Calculated results with some random noise added

crystal	symmetry	system	method	remark	result
α-quartz GeO2	-	N_O-Y_Ge pair	approximate HSE06	N_O–Y_Ge can rearrange into a lower defect; the host may rearrange around N_O–Y_Ge(+1); the host may rearrange around N_O–Y_Ge(+2)	transition level below conduction band (+2/+1) 3.68 eV
c-In2O3	-	one F atom in an interstitial position and Zr on the In sublattice on neighbouring sites	approximate HSE06	F_i can rearrange into a lower defect	fixed-charge binding energy for Zr_In(+1) + F_i(-1) → Zr_In–F_i(0) 0.9 eV
silicon	-	Se substituting for Si next to an extra, interstitial O atom	approximate HSE06	-	Fermi-level-dependent binding energy at the valence band's top 0.42 eV
α-quartz SiO2	-	C_Si-F_O complex	approximate HSE06	-	binding energy evaluated at mid-gap 2.38 eV
cubic BN	-	missing nitrogen atom	approximate HSE06	v_N can rearrange into a lower defect	thermodynamic charge transition level (+1/0) from the valence band 4.15 eV
HfZrO4	Pc	substitutional La on the Zr sublattice beside La substituting for Hf, an ordered alloy	approximate HSE06	-	binding energy (positive if they attract) (between neutral defects) 0.73 eV
ZrO2	-	Cl(i), q = +1, tetragonal	approximate r2SCAN	r2SCAN's barrier changed by -1.27 eV from the smaller supercell to the larger, so it may not be converged in the cell's size; With this defect the whole of the smaller supercell can distort from the tetragonal structure, and fall in r2SCAN by 1.2 eV	migration barrier (within the (0 0 1) plane) 1.02 eV
zinc-blende GaAs	-	first-neighbour pair formed by one Si atom in place of a host As atom and an extra Li atom between lattice sites	approximate HSE06	-	charge-neutral pair binding energy 1.26 eV
3C-SiC	-	mobile interstitial Cu with charge +1	approximate HSE06	-	migration barrier (in all three dimensions) 1.73 eV
rhombohedral LaAlO3	-	complex of a vacancy on the O sublattice and Si on the Al sublattice at nearest-neighbour separation	approximate HSE06	-	association energy for Si_Al(+1) + v_O(+2) → Si_Al–v_O(+3) 0.23 eV
Ga2O3	C2/m	-2 state of Ti_Ga bound to a nearest-neighbour Ga vacancy, β-phase	approximate r2SCAN	-	long-range migration barrier (along [0 1 0]) 2.06 eV
ferroelectric orthorhombic HfO2	-	titanium at a hafnium site next to a vacant hafnium site	approximate HSE06	the host may rearrange around Ti_Hf–v_Hf(0); Ti_Hf–v_Hf can rearrange into a lower defect; v_Hf(0) can rearrange into a lower defect; the host may rearrange around v_Hf(0); v_Hf can rearrange into a lower defect	binding energy (positive if they attract) (between neutral defects) 0.68 eV
sapphire (Al2O3)	-	Cl at a site normally held by O next to a vacant Al site	approximate HSE06	Cl_O–v_Al can rearrange into a lower defect	-1/-2 level, VBM-referenced 2.5 eV
wurtzite AlN	-	B on Al's site next to interstitial H	approximate HSE06	-	binding energy (positive if they attract) (B_Al(0) + H_i(-1) → B_Al–H_i(-1)) 0.3 eV
wurtzite GaN	-	nearest-neighbor pair of Ge replacing a Ga atom and Ca on the Ga site	approximate HSE06	-	binding energy (positive if they attract) (between neutral defects) 2.97 eV
Cu2O	Pn-3m	Cl at a site normally held by O immediately neighbouring a vacancy on the O sublattice	approximate HSE06	-	pair binding energy for a Fermi level at mid-gap 0.65 eV